Estimated by a model fitted to DFT

With ML-r2SCAN+rVV10, we obtain for the cubic SrTl(100)/cubic HfW₂(100) interface a separation work of 2.85 J/m2. With ML-r2SCAN+rVV10, we obtain for P6/mmm LaCu2(0001) on P-3m1 CaO2H2(0001) (remark: this method failed a lab check: work of separation) a separation work of 0.49 J/m2. With ML-r2SCAN+rVV10, we obtain for the chalcopyrite CuInTe₂(110)/monoclinic SrAl₄O₇(001) interface a separation work of 1.07 J/m2. With ML-r2SCAN+rVV10, we obtain for Cmcm CaAg(010) on P-421m BaS3(100) (remark: this method failed a lab check: work of separation) a separation work of 2.57 J/m2. Calculations on V(110) on Nb2C(01−11) (anti-CdI2 structure) with ML-r2SCAN+rVV10 (remark: this method has passed no lab check, and failed one on pairs that react) yield an ideal work of separation (W_sep) of 4.67 J/m2. Calculations on the orthorhombic NiGe(101)/antifluorite Na₂O(111) interface with ML-r2SCAN+rVV10 (remark: this method failed a lab check: work of separation) yield a separation work of 0.87 J/m2. Calculations on the cubic YPd₃(111)/cubic ScAl₃(111) interface with ML-r2SCAN+rVV10 yield a separation work of 3.39 J/m2. Calculations on Pm-3m ZrIr3(100) on P6322 Ni3N(0001) with ML-r2SCAN+rVV10 yield a separation work of 4.88 J/m2. With ML-r2SCAN+rVV10, we obtain for the tetragonal AlInAs₂(112) [zincblende (110)]/orthorhombic FeP₂(101) interface a separation work of 1.53 J/m2. Calculations on P4/mmm CuAu(110) on Fm-3m TaC(100) with ML-r2SCAN+rVV10 yield a separation work of 2.07 J/m2. Calculations on TiO2-terminated SrTiO₃(001) (cubic perovskite type) with an Ir(001) overlayer with ML-r2SCAN+rVV10 (remark: this method failed a lab check: a work of adhesion's change between two substrates) yield an ideal work of separation (W_sep) of 1.92 J/m2. With ML-r2SCAN+rVV10, we obtain for the AuCu3-type TmIn₃(100)/α-V₃S(110) interface a separation work of 2.41 J/m2. With ML-r2SCAN+rVV10, we obtain for the γ′-Cu₃Al(001)/cubic Fe(100) interface a separation work of 3.09 J/m2. With ML-r2SCAN+rVV10, we obtain for the zinc-blende ZnTe(110)/cubic SrN₂O₆(110) interface a separation work of 0.25 J/m2. With ML-r2SCAN+rVV10, we obtain for the tetragonal BaHI(001)/tetragonal Ba₂ZrO₄(001) interface a separation work of 0.22 J/m2. Calculations on the tetragonal NbP(001)/cubic YH₂(111) interface with ML-r2SCAN+rVV10 yield a separation work of 2.91 J/m2.